At the ML-HSE06 level, Tl2Nb6K3Se13S (Immm) shows a predicted bandgap of 0.00 eV. According to ML-r2SCAN, SnGa2ZnAsP3 (Cm) has an ε∞ (r2SCAN) of 10.6. According to ML-r2SCAN, Al76Si14Zr10 metallic glass (remark: a learned potential made the glass) has an energy of formation of -0.07 eV/atom. According to ML-r²SCAN+rVV10 with HSE06 band edges, cubic TbHg(111)/cubic BaO(100) (remark: this method failed a lab check; 4f levels left out) has a Schottky barrier Φn of -0.03 eV.